Predictions of a model fitted to DFT for possibly hypothetical materials (not calculations):

formula, space group, functional, estimated E_g (with SOC) [eV]
Li2Hg4Se2S3, "Cm, monoclinic", ML-HSE06, 0.79